Estimated by a model fitted to DFT

## Sr(111)/B-terminated MoB$_{2}$(0001) (rhombohedral MoB$_{2}$ structure) interface
estimated r²SCAN+rVV10 results
remark: this method has passed no lab check, and failed one on pairs that react
ideal work of separation (W$_{sep}$): 2.92 J/m2

## Fm-3m La(100) on R-3m RbYS2(10-14)
estimated r²SCAN+rVV10 results
remark: this method failed a lab check: work of separation
separation work: 0.85 J/m2

## P-3m1 TiTe2(0001) on C2/m In2Ge2O7(110)
estimated r²SCAN+rVV10 results
remark: this method failed a lab check: work of separation
separation work: 0.32 J/m2

## Pm-3m RuAl(100) on Pm-3m SmRh(111)
estimated r²SCAN+rVV10 results
separation work: 4.47 J/m2

## rhombohedral Ni$_{3}$Se$_{2}$(01$\bar{1}$2)/cubic LuPd(110) stack
estimated r²SCAN+rVV10 results
separation work: 2.06 J/m2

## P-3m1 PtTe2(0001) on Fm-3m Al(110)
estimated r²SCAN+rVV10 results
separation work: 0.79 J/m2

## hexagonal Pd$_{2}$Si(10$\bar{1}$0)/monoclinic MoTe$_{2}$(001) stack
estimated r²SCAN+rVV10 results
separation work: 1.36 J/m2

## orthorhombic CsS(101)/cubic CsPbBr$_{3}$(110) stack
estimated r²SCAN+rVV10 results
separation work: 0.25 J/m2

## monoclinic Cu$_{2}$GeSe$_{3}$(010)/cubic BaSe(100) stack
estimated r²SCAN+rVV10 results
separation work: 0.5 J/m2

## tetragonal CuInTe$_{2}$(001)/cubic MgSe$_{2}$(110) stack
estimated r²SCAN+rVV10 results
separation work: 0.84 J/m2

## cubic TiTc(110)/tetragonal Ag$_{2}$ZnSnS$_{4}$(001) stack
estimated r²SCAN+rVV10 results
remark: this method failed a lab check: work of separation
separation work: 2.88 J/m2

## orthorhombic LaRh(010)/hexagonal ZnS(10$\bar{1}$0) [4H polytype] stack
estimated r²SCAN+rVV10 results
remark: this method failed a lab check: work of separation
separation work: 1.42 J/m2

## Fm-3m VN(100) on Fm-3m MgS(100)
estimated r²SCAN+rVV10 results
remark: this method failed a lab check: work of separation
separation work: 0.54 J/m2

## cubic TiRu(110)/cubic InTe(111) stack
estimated r²SCAN+rVV10 results
separation work: 2.16 J/m2

## Fm-3m PbSe(100) on P-3m1 Ge2Sb2Te5(0001)
estimated r²SCAN+rVV10 results
separation work: 0.29 J/m2

## P-3m1 ZrTe2(0001) on Pm-3m FeNi3(110)
estimated r²SCAN+rVV10 results
separation work: 1.76 J/m2

## cubic Pb(100)/monoclinic TaS$_{3}$(10$\bar{2}$) stack
estimated r²SCAN+rVV10 results
separation work: 0.36 J/m2

## Fm-3m VN(100) on Immm Na2PtO2(001)
estimated r²SCAN+rVV10 results
remark: this method failed a lab check: work of separation
separation work: 0.66 J/m2

## orthorhombic ZrO$_{2}$(210)/rhombohedral CaCO$_{3}$(10$\bar{1}$1) stack
estimated r²SCAN+rVV10 results
separation work: 1.57 J/m2

## P4/mbm V3B2(100) on Pm-3m Ti3InN(100)
estimated r²SCAN+rVV10 results
separation work: 4.89 J/m2

## cubic TmTl(111)/rhombohedral NiCl$_{2}$(0001) stack
estimated r²SCAN+rVV10 results
remark: this method failed a lab check: work of separation
separation work: 0.99 J/m2

## Immm LiC(101) on P42/mnm SnO2(100)
estimated r²SCAN+rVV10 results
separation work: 0.87 J/m2

## tetragonal TeO$_{2}$(101)/trigonal BaMg$_{2}$Bi$_{2}$(10$\bar{1}$1) stack
estimated r²SCAN+rVV10 results
separation work: 0.89 J/m2

## cubic PrPt$_{2}$(111)/rhombohedral InSe(0001) stack
estimated r²SCAN+rVV10 results
remark: this method failed a lab check: work of separation
separation work: 1.42 J/m2

## trigonal Zr$_{5}$Te$_{6}$(10$\bar{1}$0)/orthorhombic Mo$_{2}$C(101) stack
estimated r²SCAN+rVV10 results
separation work: 2.7 J/m2

## orthorhombic Cu$_{2}$SnTe$_{3}$(101)/cubic ScAs(100) stack
estimated r²SCAN+rVV10 results
separation work: 0.81 J/m2

## R-3 Mo3Te4(10-11) on I41md NbP(001)
estimated r²SCAN+rVV10 results
separation work: 2.24 J/m2

## tetragonal In(101)/trigonal TiTe$_{2}$(0001) stack
estimated r²SCAN+rVV10 results
separation work: 0.55 J/m2

## trigonal NiTe$_{2}$(0001)/tetragonal TeO$_{2}$(110) stack
estimated r²SCAN+rVV10 results
remark: this method failed a lab check: work of separation
separation work: 0.23 J/m2

## cubic Co(111)/orthorhombic AgCuS(110) stack
estimated r²SCAN+rVV10 results
remark: this method failed a lab check: work of separation
separation work: 2.04 J/m2

## cubic YPt$_{2}$(110)/cubic Ag$_{2}$O(110) stack
estimated r²SCAN+rVV10 results
remark: this method failed a lab check: work of separation
separation work: 3.97 J/m2

## trigonal SiTe$_{2}$(0001)/orthorhombic Sr$_{2}$SnS$_{4}$(100) stack
estimated r²SCAN+rVV10 results
remark: this method failed a lab check: work of separation
separation work: 0.27 J/m2